Estimates, from a fitted model

compound | ML-estimated energy of formation [eV atom⁻¹]
K3ZnAsH10 is -0.24
YbAs$_{5}$O$_{14}$ is -1.77
LaO is -3.13
NdGeSbO$_{6}$ is -2.45
HfNb$_{2}$ is -0.05
Cs$_{2}$YPtF$_{9}$ is -2.96
Sr(HO)2 is -2.01
Sr$_{2}$P$_{2}$S$_{7}$ is -1.22